This document contains no calculations or measurements, only machine-learned estimates of what each named method would give. Some random noise has been added.

What does surrogate HSE06 give for the pairwise binding energy of Cl at an interstitial site captured by a vacancy on the N sublattice in GaN (remark: all defects neutral)? 7.5 eV.
Method: surrogate HSE06; property: defect-defect binding energy; structure: one Fe atom in place of a host Si atom immediately neighbouring the Cr_i defect in α-quartz SiO2 (remark: all defects neutral); value: 6.6 eV.
For SrTiO3 (I4/mcm) containing the Mg-on-Ti substitution and a single Se atom replacing O as nearest neighbours, the binding energy (drop in energy from two distant neutral defects to one neutral pair) at the surrogate HSE06 level of theory is 0.85 eV.
The neutral complex binding energy that surrogate HSE06 assigns to La2O3 with Re occupying one La site sitting right next to an interstitial Na atom is about 1.60 eV.
The entry for a single Si atom replacing Ga in the first coordination shell of one Se atom in place of a host N atom in GaN records the surrogate HSE06 neutral-state binding energy as 0.8 eV.
With the surrogate HSE06 functional, the pair binding energy (neutral charge states, negative if unbound) for the Zn_i defect paired with Zn at a site normally held by Zr at nearest-neighbour distance in zircon, ZrSiO4 works out to 6.13 eV.
We report the surrogate HSE06 pair binding energy (energy of the isolated neutral defects minus that of the neutral pair) for the first-neighbour pair formed by interstitial vanadium and the As-on-Si substitution in hafnon, HfSiO4 as 1.54 eV.
Surrogate HSE06 pair binding strength (energy by which the neutral pair lies below its separate neutral constituents) for a complex of a single Ru interstitial and the As-on-N substitution at nearest-neighbour separation in bulk hexagonal BN: 0.99 eV.
In surrogate HSE06, the binding energy associated with C occupying one O site next to Sr on the Al sublattice in θ-Al2O3 (remark: all defects neutral) is 0.7 eV.
[surrogate HSE06] The pairing energy (isolated neutral defects minus neutral pair, positive if bound) for a single Mn interstitial and one Ru atom in an interstitial position side by side in Sc2O3 is 0.07 eV.
The binding energy (neutral pair relative to its separate neutral parts, positive if bound) for La2O3 (P-3m1) containing the Ga_La substitutional defect and an extra Nb atom between lattice sites as nearest neighbours, according to surrogate HSE06, is 2.70 eV.
Applied to the Sb_Sc substitutional defect next to a single O vacancy in bixbyite Sc2O3, surrogate HSE06 gives the neutral-pair binding energy (positive when the pair is more stable than its separate neutral parts) as 1.8 eV.
The entry for the first-neighbour pair formed by the vanadium-on-Ge substitution and the Be_Ge substitutional defect in quartz-type GeO2 records the surrogate HSE06 binding energy (cost of moving the two defects far apart, all species neutral) as 4.9 eV.
Here the pair binding strength (energy by which the neutral pair lies below its separate neutral constituents) for zinc-blende GaSb containing substitutional Se on the Sb site and the F_Sb substitutional defect as nearest neighbours is given by surrogate HSE06 as 0.2 eV.
The table lists the surrogate HSE06 neutral-state binding energy for the Au interstitial directly beside Sc substituting for Cd in CdTe as 1.02 eV.
Here the neutral binding energy (referenced to the two isolated neutral defects, positive if pairing is favoured) for the nearest-neighbour configuration of Ta occupying one Si site and one Cr atom in an interstitial position in ZrSiO4 (I41/amd) is given by surrogate HSE06 as 0.5 eV.
In the case of SnO2 containing Cr at a site normally held by Sn and P at a site normally held by O as nearest neighbours, the neutral complex binding energy from surrogate HSE06 is 1.5 eV.
Turning to monoclinic ZrO2 containing one Be atom in place of a host Zr atom and one Te atom in place of a host O atom as nearest neighbours (remark: all defects neutral), the surrogate HSE06 pair binding energy amounts to about 3.74 eV.
